Properties predicted by machine learning for real and hypothetical materials.

When interstitial Zn in Cs2O2 [Immm] is calculated with an ML model of the study of a defect (r2SCAN+rVV10, against HSE06's band edges) (remark: further charges may be stable), the defect's formation energy in mid-gap, under the growth that favours it is 2.95 eV.

We ran ML-r2SCAN with HSE06 band edges on Mg_P in SnMgAsP [Pna21] (under the most favorable growth conditions for the defect) (remark: further charges may be stable) and found that its formation energy with Fermi level in mid gap is 2.35 eV.

When interstitial O in Bi2PdZrO6 [C2] (in the growth that favours it most) is calculated with ML-r2SCAN with HSE06 band edges (remark: further charges may be stable), the formation energy with Fermi level in mid gap is 0.50 eV.

When Al on Mg's site in Mg3Zr2O7 [P2] (in the growth that favours it most) is calculated with ML-r2SCAN with HSE06 band edges (remark: further charges may be stable), the formation energy with Fermi level in mid gap is -0.91 eV.